Rough figures, taken from calculations and perturbed at random.

Density functional theory with approximate r²SCAN puts the highest solute-jump saddle-point energy Esp for In-vacancy-assisted migration of In-site B in InP (F-43m, zinc-blende, -3 charge state) at about 2.0 eV.
This section concerns the Ca–Ga complex (Ca(Al)–Ga(Al)) in α-Al2O3, whose pairing energy (positive if bound) for Ca(Al)²⁺ + Ga(Al)⁰ -> (Ca(Al)-Ga(Al))²⁺ in approximate HSE06 is about 0.39 eV.
Our approximate HSE06 estimate of the pairing energy (positive if bound) for Fermi level in the middle of the gap for the C–H complex (C(i)–H(i)) in diamond (C) is about 3.88 eV.
[approximate HSE06 (VASP, unrelaxed, k points: 2)] The electron barrier height shift for P for Si in plane 2 (site 1, with 4 Si as neighbours) at a contact of amorphous Co0.50Si0.50 on Si, sample 2 is about -0.6 eV.
For Zn-vacancy-assisted migration of Zn-site Al in ZnSe (F-43m, zinc-blende, -1 charge state), the approximate r²SCAN highest solute-jump saddle-point energy Esp is 1.02 eV.
The approximate r²SCAN functional places the activation energy for diffusion (Ea) for Ta-vacancy-assisted migration of Ta-site Mo in Ta (Im-3m, bcc) at about 4.92 eV.
Turning to the AlAs/GaAs(001) heterojunction with an interfacial C_As defect (0.78×10¹⁴ per cm²), the approximate r²SCAN segregation energy E_seg from the AlAs interior amounts to -0.11 eV.
Estimated migration barrier for 3D percolation for In hopping between interstitial positions in CdTe (F-43m, zinc-blende, +1 charge state) (approximate HSE06): 1.0 eV.
Applied to ZrRu(110)/CsF(100) (remark: this method failed a lab check: work of separation), approximate r²SCAN+rVV10 gives the ideal work of separation as 1.04 J/m2.
When the Be–Si complex (Be(C)–Si(C)) in cubic diamond (C) is treated with approximate r²SCAN, the (-/2-) CTL above the VBM is 3.57 eV.
